A fitted model's guesses for known or invented materials (not simulated directly)

AgErGe (P-62m, #189) by ML-DFT-r2SCAN -> free-carrier plasma frequency 1.3 eV
V3Ni2Si (Fd-3m, #227) by ML-DFT-r2SCAN -> average linear thermal expansivity at room temperature 9 ×10⁻⁶ K⁻¹
interface of In0.1875Al0.75Ga0.0625As with InAlP (6.25% In), strained to GaAs (001) by ML-HSE06 + spin-orbit coupling (remark: this method failed a lab check) -> CBO (In0.0625Al0.9375P − In0.1875Al0.75Ga0.0625As) -0.5 eV
K2GeSe2O8 (P1, #1) by ML-DFT-HSE06 -> estimated bandgap energy 5.1 eV
SrMgPt2O6 (Cmcm), (001) surface by ML-DFT-r2SCAN -> E_vac − E_VBM 2.4 eV
ZrMgS3 (C2/m, #12) by ML-r2SCAN+rVV10 -> valence-band hole effective mass 0.9 m_e
amorphous Ni67Si33 oxide by ML-r2SCAN+rVV10 (remark: a learned potential made the glass) -> E 88 GPa
iridium(111) coating on niobium pentoxide (110) by ML-r2SCAN+rVV10 (remark: this method failed a lab check) -> reversible work per unit area to separate the interface into two free surfaces 1.2 J m-2